Predictions of a model fitted to DFT for known or invented materials (not first-principles results)

With ML-r2SCAN+rVV10, we obtain for Fddd Ag2SO4(011) on F-43m CdS(110) (remark: this method failed a lab check) a work of interfacial separation of 0.88 J m-2.
Calculations on the Al0.4375In0.5625Sb–Hg0.125Cd0.875S0.0625Se0.875Te0.0625 heterointerface (substrate: InAs(001)) with ML-HSE06 with spin–orbit coupling (remark: this method failed a lab check) yield a hole barrier from the first layer into the second layer of 1.26 eV.
With ML-r2SCAN+rVV10, we obtain for ZrO2(100) (Pca21) with a BP(110) (F-43m) overlayer (remark: this method failed a lab check) a work of interfacial separation of 1.75 J m-2.
Calculations on Ge3Te2Se (C2/m) with ML-r2SCAN+rVV10 yield an estimated E_gap of 0.12 eV.
With ML-r²SCAN, we obtain for LaHfTaO6 (lanthanum hafnium tantalum oxide) (P21/m) an isotope-pure κph at T = 300 K, averaged over directions (BTE, r2SCAN) of 3.8 W/(m·K).
Calculations on intermetallic CuMg5Al (P63/mmc) with ML-r²SCAN yield a bulk modulus B0 of 52 GPa.
With ML-r²SCAN, we obtain for the (10-11) surface of Sr2RuZn6 (P-3m1) a work function φ of 2.75 eV.
With ML-r2SCAN+U, we obtain for Sr12V5O26(PO4) (C2) a shear modulus of 33.2 GPa.
Calculations on amorphous germanium-tellurium-selenium (14 at.% Ge, 25 at.% Te and 61 at.% Se) with ML-r²SCAN (remark: a learned potential made the glass) yield a dielectric constant κ (static) of 13.7.
With ML-HSE06 with spin–orbit coupling, we obtain for the Al0.0625Ga0.9375As0.375P0.625–In0.8125Al0.0625Ga0.125P heterointerface (substrate: GaP(001)) (remark: this method failed a lab check) a hole barrier from the first layer into the second layer of -0.03 eV.
With ML-r2SCAN+rVV10, we obtain for a Ta(110)/ZnO(10−10) stack (remark: this method failed a lab check) a work of separation (WoS) of 2.77 J m-2.
With ML-r²SCAN, we obtain for intermetallic Gd6In5Al (Immm) a Drude plasma frequency of 3.13 eV.